Learned estimates of DFT results (not calculations)

orthorhombic Ca$_3$Ga$_2$Sb$_4$ (Pnnm, No. 58) was studied in ML-r2SCAN+rVV10, where its formation energy with SOC equals -0.81 eV per atom.